A machine-learned model estimated all of the following values to approximate the stated functional; they are not calculations or measurements. Some random noise has been added.

System: F at an interstitial site and a single Nb interstitial in adjacent positions in the germanium lattice; functional: estimated HSE06; binding energy (separated minus paired, all defects neutral): 1.0 eV.
The binding energy (neutral pair relative to its separate neutral parts, positive if bound) for a single Ag interstitial as a nearest neighbour of one F atom in an interstitial position in WSe2 (P63/mmc), according to estimated HSE06, is 1.1 eV.
This section concerns a defect pair in zinc-blende ZnS with Li on the Zn sublattice next to Zr on the Zn sublattice, whose neutral-pair binding energy (positive when the pair is more stable than its separate neutral parts) in estimated HSE06 is 3.78 eV.
The value we adopt for the estimated r2SCAN+rVV10 relaxed separation energy per unit area of TaN-ended ε-TaN-type TaN(11-21) coated with Tl(0001), with Ti at 1.20 monolayer coverage at the boundary (remark: this method has passed no lab check, and failed one on pairs that react) is 2.3 J/m2.
The attachment energy (one extra neutral interstitial joining a neutral cluster, positive if bound) that estimated HSE06 assigns to a vacant site bordered by three B in substitutional positions in germanium with an extra Mn atom between lattice sites attached is 4.10 eV.
Density functional theory with estimated r2SCAN+rVV10 puts the relaxed work of separation (cost per unit area of detaching the film, with the impurity on the more favourable face) for a film of Cr(110) on LaOBr(001) (matlockite structure) with H at a coverage of 0.38 ML at the interface (remark: this method failed a lab check: a work of adhesion's change between two substrates) at about 0.63 J/m2.
The estimated HSE06 value of the neutral-pair binding energy (positive when the pair is more stable than its separate neutral parts) for Sr on the Ge sublattice immediately neighbouring Ca occupying one Si site in SiGe, ordered as zinc blende (the real alloy is random) is about 2.7 eV.
For reference, the estimated r2SCAN bulk-to-interface transfer energy (dopant energy at the best interface site minus that in the semiconductor) for a single Cr interstitial at the Si(001) face beneath a layer of ZrGe2 (remark: an idealized interface) is -1.9 eV.
The estimated HSE06 prediction for the interstitial trapping energy of a single Ti interstitial trapped by a vacant site bordered by four P in substitutional positions in germanium (remark: all defects neutral) is 2.93 eV.
For substitutional P on the Si site at the Si(111) face beneath a layer of YIn (remark: an idealized interface), estimated r2SCAN gives the segregation energy (best interface site versus semiconductor bulk, negative values favour pile-up) as -1.4 eV.
This section concerns the first-neighbour pair formed by one vanadium atom in place of a host Sc atom and one Sb atom in place of a host O atom in bixbyite Sc2O3, whose binding energy (energy released when two neutral defects form a neutral pair) in estimated HSE06 is about 3.33 eV.
Q: What is the estimated HSE06 complex binding energy (sum of the two neutral formation energies minus that of the neutral pair) for the Zr_Ge substitutional defect next to C substituting for Ge in SiGe (F-43m)? A: 0.50 eV.
Evaluating the relaxed separation work for an interface holding H at a coverage of 0.44 ML between CuAu(101) and 4H-type SiC(11-20) (remark: this method failed its lab check) with estimated r2SCAN+rVV10 gives about 1.43 J/m2.
When one Fe atom in an interstitial position at the junction of ZrAg and Si(001) (remark: an idealized interface) is treated with estimated r2SCAN, the segregation energy (dopant energy at the best interface site minus that inside the semiconductor) is about -2.9 eV.
For the nearest-neighbour configuration of the B-on-Zn substitution and one Br atom in place of a host Se atom in ZnSe (F-43m), estimated HSE06 gives the defect-pair binding energy (all species neutral, positive for attraction) as about 0.4 eV.
